Machine-learning estimates for materials that may not exist (not first-principles results).

When the (112̄0) surface of ordered LiVSe₀.₅S₁.₅ (P3m1) is calculated with ML-RPBE, the adsorption energy of COOH by RPBE is -0.57 eV.
We ran ML-RPBE on the (110) surface of RhInSb₂ (C2/c) and found that its adsorption energy of N by RPBE is 1.27 eV.
When the (101̄4) surface of SrSi₄Se₈ (R3̄m) is calculated with ML-RPBE, the adsorption energy of H by RPBE is 0.09 eV.
When the (100) surface of Al₃ThN₄ (Pm3̄m) is calculated with an ML model of the study of adsorption in HSE06+D4 (starting from r2SCAN's structures), the adsorption energy of S by HSE06+D4 is -2.25 eV.
When the (100) surface of BaMnTaN₃ (I4mm) is calculated with an ML model of the study of adsorption in HSE06+D4 (starting from r2SCAN's structures), the adsorption energy of CO by HSE06+D4 is -1.59 eV.
When the (201) surface of ZrNb₃N₄ (Cmmm) is calculated with ML-RPBE, the adsorption energy of CO by RPBE is -0.88 eV.
When the (011) surface of Y₃Ag₃Al₈ (Immm) is calculated with an ML model of the study of adsorption in HSE06+D4 (starting from r2SCAN's structures), the adsorption energy of H by HSE06+D4 is -0.67 eV.
We ran ML-RPBE on the (112̄0) surface of Sb₂TeSe₂ (R3m) and found that its adsorption energy of H by RPBE is 0.76 eV.
We ran an ML model of the study of adsorption in HSE06+D4 (starting from r2SCAN's structures) on the (112̄2) surface of FeNi₅Ge₃ (P6₃/mcm) and found that its adsorption energy of H by HSE06+D4 is -0.75 eV.
We ran an ML model of the study of adsorption in HSE06 (starting from r2SCAN's structures) on the (101) surface of Ag3As (I4/mmm) and found that its adsorption energy of S by HSE06 is -0.10 eV.
When the (221) surface of LiFe₂₁O₃₂ (C2) is calculated with ML-r2SCAN, the adsorption energy of NH3 by r2SCAN is -1.40 eV.
We ran ML-r2SCAN on the (102) surface of ordered Ga₀.₂₅In₀.₇₅As (I4̄2m) and found that its adsorption energy of F by r2SCAN is -0.22 eV.